Compound; Space group; Functional; Remark; Result
TiNbWIr; F-43m; ML-DFT-r2SCAN; -; maximum local magnetic moment 0.238 μ_B
TaRh2Zn4; C2/m; ML-DFT-r2SCAN; -; spectral reflectance R(λ) at 650 nm 54.5 %
Rb₃Sc₂Sb₃; Cmcm; ML-r²SCAN+rVV10; -; E-modulus 24.5 GPa
melt-quenched amorphous Y₀.₄₂Hf₀.₃₆Ta₀.₁₈La₀.₀₄O₁.₈₆; -; ML-r²SCAN+rVV10; a learned potential made the glass; average cation coordination 6.44
Y₆Au₂C; P2₁/c; ML-DFT-r2SCAN; -; mean sound velocity v_m 2.21 km/s
Pt₂ZnGe; P6̄m2; ML-DFT-r2SCAN; -; imaginary dielectric function ε_2(633 nm) 13.5
Au2CuMg3; P-3m1; ML-DFT-r2SCAN; -; unscreened free-electron (Drude) plasma energy 7.98 eV
Sr₄IrAg₂; C2/m; ML-DFT-r2SCAN; -; stiffness matrix element C11 48 GPa
Ta₄InRuSe₈S₂; Pm; ML-r²SCAN+rVV10; -; logarithmic derivative of the magnetic moment with respect to volume 1.61
Zr₂Ir₁₂Sb₇; P4/nmm; ML-DFT-r2SCAN; -; minimum Drude plasma frequency over polarization directions 1.81 eV
La2Ta3Si4; P4/mbm; ML-DFT-r2SCAN; -; zero-point energy correction 37.5 meV per atom
AlIrTa₂O₈; Imm2; ML-r²SCAN+U; -; calculated density 9.03 g/cm³
Sm₃CuGeS₇; P6₃; ML-DFT-r2SCAN; -; mean vibrational frequency 202 cm⁻¹
Al₄Ni₂Sn₅; P2/m; ML-DFT-r2SCAN; -; cohesive energy 3.70 eV/atom
Ti₂Pd₂Zn; R3̄m; ML-DFT-r2SCAN; -; stiffness matrix element C11 229 GPa
Na₃Li₃Ca₆Ga₂N₈; I4/mcm; ML-DFT-r2SCAN; -; electron mass m* in the basal (ab) plane 0.35 m₀